Machine-learned estimates follow: all values approximate what the named method would give, and none is a calculation or measurement. Some random noise has been added.

Within ML-r2SCAN meta-GGA, the segregation energy for the Pd_i defect at the Si (110) face beneath a layer of Sc3RuC4 (remark: an idealized interface) comes to -2.9 eV.
In this work, the complex binding energy (neutral defects, positive means attraction) for a vacancy of C next to interstitial Zr in 3C-SiC (F-43m) at the ML-HSE06 hybrid DFT level is about 4.9 eV.
For a layer of RuAl (110) on a substrate of SrHfO3 (001) with Al at a dose of 7.4e14 cm^-2 sandwiched between them (remark: not checked against measurements), we find the ML-r2SCAN meta-GGA work of separation after relaxation to be about 1.6 J m⁻².
For the dopant segregation energy (positive if the dopant prefers the semiconductor interior to every interface site) of a single vanadium interstitial at the YPt2 (relaxed from COD 2310882)/Si (110) interface (remark: an idealized interface), ML-r2SCAN meta-GGA yields -1.9 eV.
Note that the ML-HSE06 hybrid DFT binding energy Eb (neutral defects, isolated defects minus complex) for the F-Co pair (F_{i}–Co_{Hf}) in HfSiO4 (I4_1/amd) is 1.3 eV.
For a system consisting of the interface between Au (111) and NbC (110) containing a sheet density of 7.1e14 F atoms per cm² (remark: not checked against measurements), the ML-r2SCAN meta-GGA impurity-modified work of separation is about 0.2 J m⁻².
What does ML-HSE06 hybrid DFT give for the binding energy (neutral defects, energy released on pairing) of a pair made of aluminum at an interstitial site and substitutional silver in elemental silicon? 2.52 eV.
Here the work of adhesion (energy per area to part the interface into relaxed surfaces, leaving the impurity where the energy is lower) for the Cr (110)/VN (110) interface with 4.2e14 P atoms per square centimetre (remark: this method has passed no lab check, and failed one on pairs that react) is given by ML-r2SCAN+rVV10 as 2.01 J m⁻².
System: the Ru (0001)/MgO (110) boundary decorated with an amount of Al equivalent to 0.60 ML (remark: not checked against measurements); functional: ML-r2SCAN meta-GGA; relaxed separation work (lower of the values for leaving the impurity on the film or on the substrate): 2.2 J m⁻².
Note on a Hf substitutional on Cd adjacent to a Nb interstitial in cubic cadmium telluride: binding energy (positive if they attract) (between neutral defects) with ML-HSE06 hybrid DFT is 1.4 eV.
The predicted dopant segregation energy (best interface site relative to the semiconductor interior, negative if the interface is preferred) for the Li_i defect located at the SiGe (001)/HfGe (FeB type) boundary (remark: an idealized interface), using ML-r2SCAN meta-GGA, is -0.8 eV.
